Estimates, from a fitted model

Columns: ML-estimated highest phonon frequency [cm⁻¹]; ML-estimated bulk modulus K [GPa]; ML-estimated shear modulus [GPa]; ML-estimated formation enthalpy per atom [eV/atom]
Na2Mn3CrO8 = 712, 90, 42, -2.08
ZrCd2 = 194, 90, 42, -0.22
Mn0.33Fe0.67CO3 = 1457, 110, 42, -1.63
CrSeCl = 333, 23, 19, -1.04
GaBaSeO5F = 900, 70, 35, -2.17
Mg2V0.1P1.9O7 = 1202, 110, 63, -2.85
NaGaPO4F = 1131, 90, 54, -2.63
Gd0.05Ho0.95PO4 = 1066, 150, 66, -3.43
Rb6MnCl8 (space group Fm-3m) = 191, 19, 9, -2.14
cubic Tl2PdBr6 (space group Fm-3m, cubic) = 241, 19, 7.5, -0.66
BeGe0.7Cu0.3B = 781, 130, 90, -0.05
LaMgGeTe2S2 = 362, 43, 21, -1.24
cubic Ga3SbAs2 (space group F-43m, cubic) = 261, 68, 42, -0.33
Si3Te5 = 502, 16, 9, -0.17
cubic SnN (space group Fm-3m, cubic) = 384, 120, 79, 0.14
hexagonal Gd3W(BrO2)3 (space group P63/m, hexagonal) = 736, 90, 43, -2.94
hexagonal C2Mo (space group P63/mmc, hexagonal) = 881, 340, 240, -0.08
CuHoI5 = 173, 14, 8.0, -1.05
CaNiF4 = 508, 90, 39, -3.20
ScAsO4 = 914, 170, 75, -2.58
Cs2KMnTa6N6 = 717, 110, 61, -0.87
GeNCl = 879, 33, 24, -0.55
KZnCS3F = 1175, 21, 11, -1.10
LaTiSn = 222, 62, 33, -0.63
Ba2CaWS6 = 475, 53, 23, -1.69
MgCd2Br6 = 248, 22, 10, -1.31
Ru0.25Rh0.75Se1.96 = 268, 130, 47, -0.49
Rb3AsS4 = 437, 17, 6.4, -1.05
Li2PtN2 (space group P-3m1) = 692, 110, 70, -0.32
BeSe4Y2 = 448, 61, 26, -1.78
RbSc(NH2)4 = 3452, 24, 15, -0.52
Cu0.8Mn0.2O (space group C2/c) = 609, 120, 33, -1.07